Surrogate-model predictions

1. Pm-3n Nb3Pt(110) on C2221 Y3TaO7(100): ML-estimated r²SCAN+rVV10 (remark: this method failed a lab check: work of separation) ideal work of separation (W_sep) 2.56 J/m²
2. rhombohedral Ca2PI(0001) with a hexagonal molybdenum phosphide (10-11) overlayer: ML-estimated r²SCAN+rVV10 (remark: this method failed a lab check: work of separation) ideal work of separation (W_sep) 0.53 J/m²
3. half-Heusler DyNiSb(100) with an orthorhombic indium(I) bromide (010) overlayer: ML-estimated r²SCAN+rVV10 ideal work of separation (W_sep) 1.16 J/m²
4. cubic Ca3SnO(100) with an orthorhombic Pd3B(110) overlayer: ML-estimated r²SCAN+rVV10 (remark: this method failed a lab check: work of separation) ideal work of separation (W_sep) 1.93 J/m²
5. thallium(0001) deposited on sodium chloride (110): ML-estimated r²SCAN+rVV10 (remark: this method failed a lab check: a work of adhesion's change between two substrates) separation work 0.35 J/m²
6. chromium(110) deposited on ruthenium diboride (110): ML-estimated r²SCAN+rVV10 (remark: this method has passed no lab check, and failed one on pairs that react) separation work 4.81 J/m²
7. cubic rubidium telluride (111) with a cubic cobalt disilicide (111) overlayer: ML-estimated r²SCAN+rVV10 (remark: this method failed a lab check: work of separation) ideal work of separation (W_sep) 0.51 J/m²
8. rhombohedral bismuth ferrite (11-20) with a hexagonal niobium gallium carbide (0001) overlayer: ML-estimated r²SCAN+rVV10 (remark: this method failed a lab check: work of separation) ideal work of separation (W_sep) 3.8 J/m²